Within ML-DFT-r2SCAN, a crystalline AuNb gate electrode on amorphous HfO2 (remark: a learned potential made the glass; this method failed a lab check) is found to have an effective work function (EWF) of 4.05 eV.

Within ML-DFT-r2SCAN, a Hf3Mn gate electrode on amorphous Al2O3, with 4.5 interfacial O atoms per nm² (remark: a learned potential made the glass) is found to have a rigid work of separation of 3.06 J/m².